Machine-learning estimates, not calculations

ML-r2SCAN+rVV10 run on bismuth(01-12)/barium hexafluorosilicate (11-20) stack (remark: this method failed a lab check: work of separation) finished: separation work = 0.21 J/m²
ML-r2SCAN+rVV10 run on Pmmn TaNi3(100) on P21/c HfO2(10-1) (remark: this method failed a lab check: work of separation) finished: separation work = 2.07 J/m²
ML-r2SCAN+rVV10 run on tantalum phosphide (101)/tungsten ditelluride (001) stack finished: separation work = 0.66 J/m²
ML-r2SCAN+rVV10 run on R-3c AlF3(10-14) on Fm-3m K2Se(110) finished: separation work = 0.65 J/m²
ML-r2SCAN+rVV10 run on Pm-3m TbZn(100) on I41/amd YSi2(101) finished: separation work = 2.64 J/m²
ML-r2SCAN+rVV10 run on Sn(100) on SiO2(001) (α-cristobalite structure) (remark: this method failed a lab check: a work of adhesion's change between two substrates) finished: ideal work of separation (W_sep) = 1.15 J/m²
ML-r2SCAN+rVV10 run on CuAu3(100)/gadolinium titanate (110) stack (remark: this method failed a lab check: work of separation) finished: separation work = 0.87 J/m²
ML-r2SCAN+rVV10 run on barium carbonate (001)/hafnium disulfide (0001) stack finished: separation work = 0.28 J/m²
ML-r2SCAN+rVV10 run on strontium chloride (111)/Si2CN4(100) stack finished: separation work = 0.41 J/m²
ML-r2SCAN+rVV10 run on neodymium monotelluride (100)/ε-GaSe(0001) stack (remark: this method failed a lab check: work of separation) finished: separation work = 0.4 J/m²
ML-r2SCAN+rVV10 run on RbSmSe2(10-14)/tin selenide (100) [Pnma] stack finished: separation work = 0.48 J/m²
ML-r2SCAN+rVV10 run on I4/m Zr5Te4(110) on I41/amd YSi2(001) finished: separation work = 1.12 J/m²